These calculated values have been blurred a little, so none is exact.

The entry for Cl on Te's site next to N on Te's site in ZnTe (F-43m) records the approximate HSE06 pair binding energy (neutral defects, positive if bound) as 2.74 eV.
The approximate HSE06 functional places the pair binding energy (neutral defects, positive if bound) for a vacancy–H defect pair (V_Ti–H_i) in rutile titanium dioxide (remark: sensitive to the host's soft mode; the host may rearrange around v_Ti–H_i(0); the host may rearrange around v_Ti(0)) at 2.05 eV.
Property: pair binding energy (neutral defects, positive if bound); system: Be on In's site next to Zn on In's site in zinc-blende InP (F-43m) (remark: the host may rearrange around Be_In–Zn_In(0)); approximate HSE06 value: -0.03 eV.
Turning to a C–Ge defect pair (C_Ga–Ge_Ga) in wurtzite gallium nitride, the approximate HSE06 pair binding energy (neutral defects, positive if bound) amounts to 0.34 eV.
Based on approximate HSE06, the pair binding energy (neutral defects, positive if bound) for a S–Sc defect pair (S_O–Sc_Hf) in m-hafnium oxide (remark: a level of S_O–Sc_Hf may be missing) is estimated at 1.5 eV.
With the approximate HSE06 functional, the pair binding energy (neutral defects, positive if bound) for a Lu–Sn defect pair (Lu_Hf–Sn_Hf) in monoclinic hafnium oxide works out to about 0.1 eV.
Here the pair binding energy (neutral defects, positive if bound) for Al on Zr's site next to interstitial F in monoclinic ZrO2 (P21/c) (remark: Al_Zr–F_i(0) can rearrange into a lower defect; Al_Zr–F_i can rearrange into a lower defect; the host may rearrange around F_i(0); F_i can rearrange into a lower defect) is given by approximate HSE06 as about 1.33 eV.
Density functional theory with approximate HSE06 puts the pair binding energy (neutral defects, positive if bound) for In on Sn's site next to Sb on Sn's site in rutile SnO2 (P42/mnm) at 2.26 eV.
